{"compound": "Al2MoO5", "space_group": "C2/m, monoclinic", "method": "ML-r²SCAN", "mean lattice thermal conductivity with one isotope of each element at 300 K by the Boltzmann equation in r2SCAN [W/(m K)]": 19.5}
{"compound": "SrLaAsTe", "space_group": "P-1, triclinic", "system": "300 K", "method": "ML-r²SCAN", "isotopically pure lattice thermal conductivity [W/(m K)]": 5.0}
{"compound": "LiCa2GaTe4", "space_group": "I-42m", "system": "temperature: 300", "method": "ML-r²SCAN", "mean lattice thermal conductivity with one isotope of each element at 300 K by the Boltzmann equation in r2SCAN [W/(m K)]": 1.05}
{"compound": "Na2Y6Cd3FeSe14", "space_group": "C2/m, monoclinic", "method": "ML-r²SCAN", "mean lattice thermal conductivity with one isotope of each element at 300 K by the Boltzmann equation in r2SCAN [W/(m K)]": 1.41}
{"compound": "Mg3Tl2InCl15", "space_group": "I-42m, tetragonal", "system": "300 K", "method": "ML-r²SCAN", "isotopically pure lattice thermal conductivity [W/(m K)]": 0.61}
{"compound": "NdSF", "space_group": "P4/nmm", "system": "at 300 K", "method": "ML-r²SCAN", "isotopically pure lattice thermal conductivity [W/(m K)]": 5.5}
{"compound": "LuInS2", "space_group": "R-3m, rhombohedral", "method": "ML-r2SCAN+rVV10", "mean lattice thermal conductivity with one isotope of each element at 300 K by the Boltzmann equation in r2SCAN [W/(m K)]": 1.31}
{"compound": "K3CuSnSi3", "space_group": "Pmn2_1, orthorhombic", "system": "300 K", "method": "ML-r²SCAN", "isotopically pure lattice thermal conductivity [W/(m K)]": 0.62}
{"compound": "ZnInGaSe3S", "space_group": "P1", "system": "at 300 K", "method": "ML-r2SCAN+rVV10", "isotopically pure lattice thermal conductivity [W/(m K)]": 7.0}
{"compound": "Ba5(AlO3)3F", "space_group": "Pnma", "system": "at 300 K", "method": "ML-r²SCAN", "isotopically pure lattice thermal conductivity [W/(m K)]": 1.18}
{"compound": "Ba3Ir2O9", "space_group": "Cmc2_1, orthorhombic", "system": "300 K", "method": "ML-r²SCAN", "isotopically pure lattice thermal conductivity [W/(m K)]": 1.33}
{"compound": "Sr2NCl", "space_group": "R-3m, rhombohedral", "system": "300 K", "method": "ML-r²SCAN", "isotopically pure lattice thermal conductivity [W/(m K)]": 4.2}